# Estimates from a network trained on simulations for possibly hypothetical materials (not calculations)

RbKCdH4 in Cmcm by ML-r2SCAN meta-GGA -> predicted minimum direct energy gap 3.71 eV
ordered BaSr0.75Ca0.25ZnP2 in Cmc21, no. 36 by ML-r²SCAN+rVV10 -> predicted minimum direct energy gap 0.71 eV